Estimates, from a fitted model

# ML-estimated dielectric constant; ML-estimated Young's modulus [gigapascals]; ML-estimated formation enthalpy [eV/atom]; ML-estimated band gap [electronvolts]; ML-estimated average volume per atom [Å³]
Sr3Ho4O9 (R3) = 18.3 154 -3.60 5.5 15.66
Mn0.2V2Fe1.8O7 = 19.8 144 -2.14 1.1 11.72
RbBC (P6_3/mmc) = 12.0 175 0.00 1.5 14.52
Lu2S2.94Te0.06 = 13.7 87 -2.26 2.9 23.9
PClO3 = 4.29 20.2 -1.34 5.5 17.33
O6PbTa2 = 81 186 -2.70 3.3 13.36
RbBaAsO4 = 10.6 63 -2.40 5.4 17.41
LaScSe3 (Pnma) = 22.8 80 -2.10 1.4 25.3
ScBeSiHO5 = 8.5 197 -3.03 6.6 9.61
TiNbBiO6 = 85 150 -2.56 3.0 12.81
Li2MgMnO4 = 11.7 203 -2.38 2.4 8.73
Zn3SO6 = 8.7 79 -1.77 5.1 12.15
Mg1.62Mn0.18Fe0.22SiO4 = 7.6 180 -3.04 4.3 10.65
Si3Bi8O18 = 43.9 109 -1.85 3.3 14.18
Ba4Ga3Sb2P3O9 = 13.6 82 -2.18 1.9 19.64
RbOSiB = 7.4 53 -1.29 2.2 20.4